Output of a DFT surrogate for known or invented materials (not calculations).

At the ML-r2SCAN+rVV10 with HSE06 band edges level, interstitial As in GaAlAs2 [I-42d] (remark: further charges may be stable) shows a transition level above valence band (0/-1) of 1.06 eV.